| Compound | Symmetry | System | Method | Remark | Result |
|---|---|---|---|---|---|
| Sn on 3C-SiC(001) | - | - | ML-r2SCAN with HSE06 band edges | this method failed a lab check | φ_Bn 0.4 eV |
| Ca4As6O19 | P-1 | (01-1)-oriented surface | ML-DFT-r2SCAN | - | surface energy σ 0.7 J/m2 |
| SnF4 | I4_1/amd | - | ML-DFT-r2SCAN | - | electron band mass 0.5 m_e |
| Ba65C35 metallic glass (1.994 g/cm3) | - | - | ML-r2SCAN+rVV10 | a learned potential made the glass | formation energy relative to the pure elements -0.2 eV atom⁻¹ |
| LaSiBO5 stillwellite | P3_1 | - | ML-DFT-HSE06 | - | estimated energy gap 7.2 eV |
| (NH4)2MoO4 | C2/m | - | ML-r2SCAN+rVV10 | - | heat of formation -1.0 eV atom⁻¹ |
| K2MnW3O12 | R-3m | - | ML-r2SCAN+U | - | bulk modulus K 122 GPa |
| Ba2VN3 | Cmce | Pd(V) center | ML-DFT-HSE06 | further charges may be stable | acceptor ionization energy (0/-) 1.7 eV |